{"compound": "Er4ScSSe2", "space_group": "P2/m", "method": "ML-r2SCAN+rVV10", "E_coh with spin-orbit coupling [eV per atom]": 5.34}
{"compound": "AgBiSnO3", "space_group": "#11", "method": "ML-r2SCAN+rVV10", "E_coh with spin-orbit coupling [eV per atom]": 3.82}
{"compound": "K6Rb3Ca3Sn7S15", "space_group": "#2", "method": "ML-r2SCAN+rVV10", "E_coh with spin-orbit coupling [eV per atom]": 3.71}
{"compound": "Ac3LaYN5", "space_group": "I4", "method": "ML-r2SCAN", "E_coh with spin-orbit coupling [eV per atom]": 5.65}
{"compound": "Ca2Ag3Ge", "space_group": "#25", "method": "ML-r2SCAN", "E_coh with spin-orbit coupling [eV per atom]": 3.13}
{"compound": "SnSb2F11", "space_group": "#72", "method": "ML-r2SCAN", "E_coh with spin-orbit coupling [eV per atom]": 3.72}
{"compound": "Ti4AlP", "space_group": "#12", "method": "ML-r2SCAN", "E_coh with spin-orbit coupling [eV per atom]": 4.91}
{"compound": "YbGaF6", "space_group": "#225", "method": "ML-r2SCAN", "E_coh with spin-orbit coupling [eV per atom]": 4.79}
{"compound": "La9In2GaTe2Se4", "space_group": "#129", "method": "ML-r2SCAN", "E_coh with spin-orbit coupling [eV per atom]": 4.79}
{"compound": "Ca2Bi4IrPtSe12", "space_group": "#6", "method": "ML-r2SCAN", "E_coh with spin-orbit coupling [eV per atom]": 3.29}
{"compound": "Rb6La3AlGa2Se12", "space_group": "P-1", "method": "ML-r2SCAN+rVV10", "E_coh with spin-orbit coupling [eV per atom]": 4.01}
{"compound": "ZrMn2Ni9", "space_group": "#4", "method": "ML-r2SCAN", "E_coh with spin-orbit coupling [eV per atom]": 4.67}
{"compound": "Sc2MnSn2", "space_group": "#12", "method": "ML-r2SCAN", "E_coh with spin-orbit coupling [eV per atom]": 3.98}
{"compound": "TlReI4", "space_group": "#43", "method": "ML-r2SCAN+rVV10", "E_coh with spin-orbit coupling [eV per atom]": 2.64}
{"compound": "Y12InTeS16", "space_group": "P-1", "method": "ML-r2SCAN", "E_coh with spin-orbit coupling [eV per atom]": 5.53}
{"compound": "Cs5CdGe2As4P", "space_group": "#2", "method": "ML-r2SCAN+rVV10", "E_coh with spin-orbit coupling [eV per atom]": 2.77}
{"compound": "Sc7NBr12", "space_group": "#148", "method": "ML-r2SCAN+rVV10", "E_coh with spin-orbit coupling [eV per atom]": 4.35}
{"compound": "InSeI", "space_group": "#29", "method": "ML-r2SCAN+rVV10", "E_coh with spin-orbit coupling [eV per atom]": 2.70}
{"compound": "Re2As", "space_group": "#62", "method": "ML-r2SCAN", "E_coh with spin-orbit coupling [eV per atom]": 5.71}
{"compound": "Mg12Ga3Ni2Ge6Pb", "space_group": "#8", "method": "ML-r2SCAN", "E_coh with spin-orbit coupling [eV per atom]": 2.80}
{"compound": "Ba2CaAg4Ga3", "space_group": "#115", "method": "ML-r2SCAN", "E_coh with spin-orbit coupling [eV per atom]": 2.93}
{"compound": "Zr3Al2Rh3", "space_group": "#71", "method": "ML-r2SCAN", "E_coh with spin-orbit coupling [eV per atom]": 5.79}
{"compound": "Ba2Pt2BiSn3", "space_group": "#8", "method": "ML-r2SCAN", "E_coh with spin-orbit coupling [eV per atom]": 3.93}
{"compound": "CrCu6Ir", "space_group": "#123", "method": "ML-r2SCAN", "E_coh with spin-orbit coupling [eV per atom]": 4.15}